Estimates, from a fitted model

Recall that the ML-estimated band-gap energy of In₈Te₁.₄₉S₁₃.₅₁ is 1.80 eV. The ML-estimated band gap energy of BeGeS₃ (P2₁/c, No. 14) takes the value 3.21 eV.